Task: estimate the ML-r2SCAN+U and HSE06 result for orthorhombic Fe5MnRaF18 (space group Pmm2).
Answer: total (electronic + ionic) dielectric constant 9.1

Task: estimate the ML-r²SCAN result for monoclinic CaI2O6 (space group P21/c).
Answer: total (electronic + ionic) dielectric constant 8.9

Task: estimate the ML-r2SCANh result for orthorhombic Sn5Mg3As6 (space group Pna21).
Answer: total (electronic + ionic) dielectric constant 13.9

Q: What does ML-r²SCAN give for monoclinic Th4Eu3Si8GeO28 (space group C2)?
A: The total (electronic + ionic) dielectric constant is 12.5.

Q: What does ML-r²SCAN give for monoclinic CaPbAs2O8 (space group C2/m)?
A: The total (electronic + ionic) dielectric constant is 11.9.

Q: What does ML-r2SCANh give for tetragonal Pa8Li7NaO24 (space group P-421c)?
A: The total (electronic + ionic) dielectric constant is 22.1.

Task: estimate the ML-r2SCAN+U, with HSE06's ε∞ result for triclinic MnCaGe2O6 (space group P1).
Answer: total (electronic + ionic) dielectric constant 11.2

Task: estimate the ML-r2SCAN and PBEsol+U result for tetragonal CrNaCa2O3S (space group P4/nmm).
Answer: total (electronic + ionic) dielectric constant 14.7

Q: What does ML-r2SCAN+U and HSE06 give for rhombohedral Sn2FeF11 (space group R3m)?
A: The total (electronic + ionic) dielectric constant is 6.39.

Q: What does ML-GGA-PBEsol give for Ge3Sb4 (space group P63/m)?
A: The total (electronic + ionic) dielectric constant is 23.3.

Task: estimate the ML-r2SCAN+rVV10 result for triclinic Cu2GaLa3S7 (space group P-1).
Answer: total (electronic + ionic) dielectric constant 17.1

Task: estimate the ML-r2SCANh result for monoclinic LiK2BP2O8 (space group P21/c).
Answer: total (electronic + ionic) dielectric constant 5.83

Task: estimate the ML-r²SCAN result for orthorhombic GaLiS2 (space group Pca21).
Answer: total (electronic + ionic) dielectric constant 7.4

Q: What does ML-r²SCAN give for tetragonal BaGeN2 (space group I-42d)?
A: The total (electronic + ionic) dielectric constant is 18.1.

Q: What does ML-r2SCAN and r2SCAN+rVV10 give for orthorhombic Mo2WS6 (space group Cmcm)?
A: The total (electronic + ionic) dielectric constant is 10.8.

Task: estimate the ML-HSE result for monoclinic Ac2HPO2 (space group Cm).
Answer: total (electronic + ionic) dielectric constant 17.8

Task: estimate the ML-r²SCAN result for rhombohedral C18H48Si4Sn (space group R3m).
Answer: total (electronic + ionic) dielectric constant 3.80

Q: What does ML-HSE give for rhombohedral ZrCrO4 (space group R3)?
A: The total (electronic + ionic) dielectric constant is 35.0.

Task: estimate the ML-r2SCAN and r2SCAN+rVV10 result for monoclinic La4Te3O3 (space group Cm).
Answer: total (electronic + ionic) dielectric constant 19.4

Q: What does ML-r2SCAN+U, with HSE06's ε∞ give for orthorhombic NiMgNa2F6 (space group Pna21)?
A: The total (electronic + ionic) dielectric constant is 6.10.

Q: What does ML-r2SCAN and PBEsol+U give for monoclinic Cr2NiS4 (space group C2/m)?
A: The total (electronic + ionic) dielectric constant is 18.7.

Task: estimate the ML-r2SCAN+rVV10 result for monoclinic RbLaAs2W2O13 (space group C2/m).
Answer: total (electronic + ionic) dielectric constant 11.4

Q: What does ML-r²SCAN give for orthorhombic ThPr2S5 (space group Pnma)?
A: The total (electronic + ionic) dielectric constant is 18.2.

Q: What does ML-r²SCAN give for triclinic MgSb2O10P2 (space group P1)?
A: The total (electronic + ionic) dielectric constant is 11.0.

Q: What does ML-r²SCAN give for tetragonal NaBa4CuO10C2 (space group I-42m)?
A: The total (electronic + ionic) dielectric constant is 13.1.

Q: What does ML-r²SCAN give for monoclinic Pb2RbIO6 (space group P21/c)?
A: The total (electronic + ionic) dielectric constant is 25.4.

Task: estimate the ML-r²SCAN result for orthorhombic KSCN (space group Pnma).
Answer: total (electronic + ionic) dielectric constant 5.18

Task: estimate the ML-r²SCAN result for orthorhombic ordered Cd0.5Mg0.5O (space group Cmcm).
Answer: total (electronic + ionic) dielectric constant 10.2

Task: estimate the ML-r²SCAN result for rhombohedral ordered Sc0.75Ga0.25N (space group R-3m).
Answer: total (electronic + ionic) dielectric constant 53.7

Task: estimate the ML-r2SCAN and HSE06 result for rhombohedral MgCuCl6 (space group R-3).
Answer: total (electronic + ionic) dielectric constant 9.4

Task: estimate the ML-r²SCAN result for Sr5V3O12Cl (space group P63/m).
Answer: total (electronic + ionic) dielectric constant 10.3

Task: estimate the ML-r2SCAN and r2SCAN+rVV10 result for tetragonal NbCu2AgSe4 (space group P-42m).
Answer: total (electronic + ionic) dielectric constant 6.8